Estimated by a model fitted to DFT

{"formula": "Hf3Ge2 (110) [P4/mbm] on a Zr2Se (110) [Pnnm] substrate", "xc": "ML-predicted r2SCAN+rVV10", "work of separation [J/m²]": 3.21}
{"formula": "Pnma IrSi(011) on P6/mmm LaGa2(10-12)", "xc": "ML-predicted r2SCAN+rVV10", "work of separation [J/m²]": 2.56}
{"formula": "K(110) on B2O3(01−11) (trigonal boria structure)", "xc": "ML-predicted r2SCAN+rVV10", "remark": "this method failed a lab check: a work of adhesion's change between two substrates", "work of separation [J/m²]": 0.53}
{"formula": "SiO2 (001) (α-cristobalite type)/CuZn (110) interface", "xc": "ML-predicted r2SCAN+rVV10", "remark": "this method failed a lab check: a work of adhesion's change between two substrates", "work of separation [J/m²]": 1.51}
{"formula": "Pt (110) [Fm-3m] on a Nb2Se (100) [C2/m] substrate", "xc": "ML-predicted r2SCAN+rVV10", "work of separation [J/m²]": 3.41}
{"formula": "CuAu (101) [P4/mmm] on a BaZrN2 (001) [P4/nmm] substrate", "xc": "ML-predicted r2SCAN+rVV10", "remark": "this method failed a lab check: work of separation", "work of separation [J/m²]": 1.07}
{"formula": "TaB (001) [Cmcm] on an YF3 (010) [Pnma] substrate", "xc": "ML-predicted r2SCAN+rVV10", "remark": "this method failed a lab check: work of separation", "work of separation [J/m²]": 1.09}
{"formula": "tugarinovite-structured MoO2 (−101)/Ga (010) interface", "xc": "ML-predicted r2SCAN+rVV10", "remark": "this method has passed no lab check, and failed one on pairs that react", "work of separation [J/m²]": 1.23}
{"formula": "Ir3Si (001) [I4/mcm] on a Cu3Au (100) [Pm-3m] substrate", "xc": "ML-predicted r2SCAN+rVV10", "work of separation [J/m²]": 4.95}
{"formula": "I-4 InPS4(100) on Pnma PbCl2(101)", "xc": "ML-predicted r2SCAN+rVV10", "work of separation [J/m²]": 0.39}
{"formula": "Fd-3m LuRh2(110) on P63/mmc MnBi(10-10)", "xc": "ML-predicted r2SCAN+rVV10", "work of separation [J/m²]": 2.6}
{"formula": "NiSb (0001) [P63/mmc] on a LiPb (11-20) [R-3m] substrate", "xc": "ML-predicted r2SCAN+rVV10", "work of separation [J/m²]": 1.93}
{"formula": "Ni3B (001) [Pnma] on a TaS3 (10-2) [P21/m] substrate", "xc": "ML-predicted r2SCAN+rVV10", "work of separation [J/m²]": 1.75}
{"formula": "Cs (110) [Im-3m] on a C (110) [Fd-3m] substrate", "xc": "ML-predicted r2SCAN+rVV10", "remark": "this method failed a lab check: work of separation", "work of separation [J/m²]": 1.13}
{"formula": "InP (110) [F-43m] on a CuRhO2 (01-12) [R-3m] substrate", "xc": "ML-predicted r2SCAN+rVV10", "work of separation [J/m²]": 1.63}
{"formula": "R-3m B6O(0001) on Fd-3m Si(100)", "xc": "ML-predicted r2SCAN+rVV10", "work of separation [J/m²]": 3.19}
{"formula": "FeB (210) [Pnma] on a MoC (10-10) [P-6m2] substrate", "xc": "ML-predicted r2SCAN+rVV10", "work of separation [J/m²]": 4.39}
{"formula": "BaGeO3 (001) [P212121] on a La2Pd2O5 (110) [P42/m] substrate", "xc": "ML-predicted r2SCAN+rVV10", "work of separation [J/m²]": 1.07}
{"formula": "Im-3m Nb(110) on R-3m NaYS2(10-11)", "xc": "ML-predicted r2SCAN+rVV10", "remark": "this method failed a lab check: work of separation", "work of separation [J/m²]": 1.47}
{"formula": "LaTe (100) [Fm-3m] on a Ru (10-10) [P63/mmc] substrate", "xc": "ML-predicted r2SCAN+rVV10", "work of separation [J/m²]": 2.61}
{"formula": "Nb21S8 (100) [I4/m] on a PtSe2 (0001) [P-3m1] substrate", "xc": "ML-predicted r2SCAN+rVV10", "work of separation [J/m²]": 1.74}
{"formula": "LaNi2 (100) [Fd-3m] on a LaPb3 (100) [Pm-3m] substrate", "xc": "ML-predicted r2SCAN+rVV10", "work of separation [J/m²]": 2}
{"formula": "TiGa3 (001) [I4/mmm] on a ThIr5 (10-10) [P6/mmm] substrate", "xc": "ML-predicted r2SCAN+rVV10", "work of separation [J/m²]": 4.33}
{"formula": "W2C (010) [Pbcn] on a ZnPtF6 (01-12) [R-3] substrate", "xc": "ML-predicted r2SCAN+rVV10", "remark": "this method failed a lab check: work of separation", "work of separation [J/m²]": 3.43}
{"formula": "TmIn3 (110) [Pm-3m] on a ZnAl2O4 (110) [Fd-3m] substrate", "xc": "ML-predicted r2SCAN+rVV10", "remark": "this method failed a lab check: work of separation", "work of separation [J/m²]": 1.72}
{"formula": "InAs (110) [F-43m] on a CaSe (100) [Fm-3m] substrate", "xc": "ML-predicted r2SCAN+rVV10", "work of separation [J/m²]": 0.5}
{"formula": "HfB2 (10-11) [P6/mmm] on a Sm2O2S (0001) [P-3m1] substrate", "xc": "ML-predicted r2SCAN+rVV10", "remark": "this method failed a lab check: work of separation", "work of separation [J/m²]": 1.72}
{"formula": "Co (110) [Fm-3m] on a KBiS2 (11-20) [R-3m] substrate", "xc": "ML-predicted r2SCAN+rVV10", "remark": "this method failed a lab check: work of separation", "work of separation [J/m²]": 1.58}
{"formula": "Nb3Au (100) [Pm-3n] on a MgIn2S4 (100) [Fd-3m] substrate", "xc": "ML-predicted r2SCAN+rVV10", "remark": "this method failed a lab check: work of separation", "work of separation [J/m²]": 2.87}
{"formula": "LaPt2 (100) [Fd-3m] on a ZrPtGe (100) [Pnma] substrate", "xc": "ML-predicted r2SCAN+rVV10", "work of separation [J/m²]": 3.4}
{"formula": "ThNi2 (0001) [P6/mmm] on a Ta2GaC (0001) [P63/mmc] substrate", "xc": "ML-predicted r2SCAN+rVV10", "work of separation [J/m²]": 5.21}
{"formula": "NiAs (10-11) [P63/mmc] on a HfO2 (111) [Fm-3m] substrate", "xc": "ML-predicted r2SCAN+rVV10", "remark": "this method failed a lab check: work of separation", "work of separation [J/m²]": 0.93}